Estimates for ideal, clean interfaces

Q: What does surrogate r²SCAN+rVV10 give for BN(0001) (layered boron nitride structure) with a Re(0001) overlayer (remark: this method failed its lab check)?
A: The work of separation is 0.57 J/m2.

Task: estimate the surrogate r²SCAN+rVV10 result for a rhombohedral Bi(0001)/CuAu-type NbIr(100) stack.
Answer: work of separation 2.39 J/m2

Q: What does surrogate r²SCAN+rVV10 give for a 3C-Ag(100)/cubic Mo₃Si(100) stack?
A: The work of separation is 2.55 J/m2.

Q: What does surrogate r²SCAN+rVV10 give for a hexagonal YB₂(112̄0)/cubic AgBr(100) stack (remark: this method failed a lab check: work of separation)?
A: The work of separation is 1.77 J/m2.

Q: What does surrogate r²SCAN+rVV10 give for a cubic ZrN(100)/3C-Ag(111) stack?
A: The work of separation is 1.73 J/m2.

Q: What does surrogate r²SCAN+rVV10 give for a rhombohedral Al₆Ge₅(101̄1)/orthorhombic CaNb₂O₄(010) stack?
A: The work of separation is 1.23 J/m2.

Q: What does surrogate r²SCAN+rVV10 give for Al₂SiO₅(001) (andalusite type) with an Al(111) overlayer (remark: this method failed a lab check: a work of adhesion's change between two substrates)?
A: The work of separation is 0.83 J/m2.

Q: What does surrogate r²SCAN+rVV10 give for an orthorhombic Ti₃B₄(001)/hexagonal Ho(0001) stack?
A: The work of separation is 2.8 J/m2.